Predictions of a model fitted to DFT for known or invented materials

[an ML model of the study of a defect (r2SCAN+rVV10, against HSE06's band edges, with one trapped carrier's self-interaction removed)] SiSnO3 (space group P21/c), I on O's site (remark: further charges may be stable): mid-gap defect formation energy in the most favourable chemical-potential limit = 2.56 eV
[ML-r2SCAN+U+rVV10] CuAs₂O₆ (100) (space group C2/c): VBM depth below vacuum = 8.22 eV